A fitted model's guesses for possibly hypothetical materials:

With an ML model of the study of adsorption in HSE06+D4 (starting from r2SCAN's structures), we obtain for TmNSb2(0001) surface in P-3 an adsorption energy of H by HSE06+D4 of 0.65 eV.
Calculations on amorphous As86La14 oxynitride with 18% N with ML-r2SCAN (remark: a learned potential made the glass) yield a predicted gap with tail states of 2.72 eV.
With ML-r2SCAN, we obtain for Sc3Ga6Fe12Ni11 in C2/m a plasma frequency of 3.13 eV.
Calculations on single-layer MoSe2 in contact with Nb(110) with ML-r2SCAN+rVV10 with HSE06 band edges (remark: this method failed a lab check) yield an electron barrier of 0.76 eV.
With an ML model of a dielectric-dependent hybrid+SOC, we obtain for the interface of β-AlGaO3 with β-Al0.5In0.25Ga1.25O3, strained to β-In0.25Ga1.75O3 (−201) (remark: this method failed a lab check) a hole barrier from the first layer into the second of -0.26 eV.
With ML-r2SCAN+rVV10, we obtain for AgGaS2(101) on a Pt2Te3(0001) substrate (remark: this method failed a lab check) a work of separation of 0.38 J/m².
With ML-r2SCAN, we obtain for the crystalline Mg3Al/a-ZrO2 interface, interfacial oxygen 4.5 nm⁻² (remark: a learned potential made the glass; this method failed a lab check) an effective work function of 3.40 eV.
With ML-r2SCAN, we obtain for HfPt2Zn in Pmmn a shear modulus of 61 GPa.
Calculations on amorphous Ni–C–N–Te (17 at.% Ni, 30 at.% C, 14 at.% N and 39 at.% Te, mass density 2.996 g cm⁻³) with ML-r2SCAN (remark: a learned potential made the glass) yield a static dielectric constant of 17.2.
Calculations on the interchange of one Rb atom and one Mo atom in RbMoO3 in Pm-3m (charge: 0) with ML-r2SCAN+U yield an energy to exchange two nearby atoms of 7.06 eV.
Calculations on tellurium in copper at 500 K with ML-r2SCAN yield a free energy of segregation to grain boundaries of -0.96 eV.
With ML-r2SCAN, we obtain for La3YIr2 in C2/m a plasma frequency of 2.44 eV.